Estimated by a model fitted to DFT

1. SiC, Ti_Si bound to a nearest-neighbour Si vacancy [-2], 4H: ML-estimated r2SCAN migration enthalpy 3.88 eV
2. silicon, complex of Sn on the Si site and W on the Si site: ML-predicted HSE06 (remark: shallow levels aren't counted) +2/+1 level, VBM-referenced 0.69 eV
3. monoclinic HfO2, Mo on Hf's site next to Zr on Hf's site: surrogate HSE06 (remark: shallow levels aren't counted) energy of the -1/-3 transition above the valence band top 5.54 eV
4. wurtzite GaN in P63mc, Cd_Ga-Y_Ga complex: ML-estimated HSE06 energy released by the reaction Cd_Ga(-1) + Y_Ga(0) → Cd_Ga–Y_Ga(-1) 0.01 eV